Estimates, from a fitted model

Columns: ML-estimated lattice parameter [nm]; ML-estimated enthalpy of formation ΔH_f [eV/at.]; ML-estimated thermal conductivity [W m⁻¹ K⁻¹]; ML-estimated bulk modulus [GPa]
P4/mmm Sn4Ir3Pd: 0.427 -0.35 21.2 148
P4/nmm NaBeP: 0.377 -0.58 13.1 49.5
cubic Au<sub>2</sub>CrSn (#225): 0.65 -0.11 17.1 105
tetragonal CuPb<sub>2</sub>PtZr<sub>2</sub> (#122): 0.71 -0.57 2.96 115
cubic AgAuFe<sub>2</sub> (#225): 0.456 0.14 36.6 129
P42/mnm O6Rh2W: 0.455 -1.49 9.0 236
I41/a NaPrCl4: 0.75 -2.51 1.11 30.7
tetragonal NdOV (#129): 0.380 -1.98 4.88 110
tetragonal Sr<sub>0.9955</sub>Pr<sub>0.003</sub>Ti<sub>0.32</sub>Zr<sub>0.68</sub>O<sub>3</sub> (#140): 0.541 -3.58 3.66 153
cubic C<sub>4</sub>H<sub>6</sub>AsN<sub>2</sub>BrCl<sub>6</sub> (#205): 1.16 -0.23 1.24 9.3
cubic Cu<sub>0.1</sub>Ag<sub>0.9</sub> (#225): 0.64 0.02 336 108
tetragonal F<sub>6</sub>MgNaRb<sub>2</sub> (#139): 0.68 -3.18 2.21 44.2
cubic Dy<sub>4</sub>PdPt (#216): 1.07 -0.84 2.81 78
hexagonal HNSr (#175): 0.580 -0.76 3.29 49.4
cubic La<sub>0.87</sub>Y<sub>0.13</sub>H<sub>3</sub> (#225): 0.65 -0.61 3.36 68
hexagonal BaGa<sub>3</sub> (#194): 0.514 -0.43 10.4 43.2
tetragonal NdOs<sub>2</sub>Si<sub>2</sub> (#139): 0.413 -0.70 25.7 152
hexagonal CCr<sub>2</sub>N<sub>2</sub> (#194): 0.302 -0.44 20.8 263
F-43m CNiN: 0.520 0.27 21.5 123
DyNi₄N₂ (P4₂/mnm, no. 136): 0.69 -0.53 12.6 197
cubic LiCo<sub>1.55</sub>Mn<sub>0.45</sub>O<sub>4</sub> (#227): 0.80 -1.66 5.1 137
hexagonal Y<sub>3</sub>Ni<sub>0.5</sub>Si<sub>0.92</sub>Ge<sub>0.08</sub>S<sub>7</sub> (#173): 0.99 -1.80 1.33 73
tetragonal Ca<sub>14</sub>CoSb<sub>11</sub> (#142): 1.25 -1.05 1.12 45.2
cubic Be<sub>3</sub>Ge<sub>3</sub>Mn<sub>4</sub>O<sub>12</sub>S (#218): 0.86 -2.22 4.44 122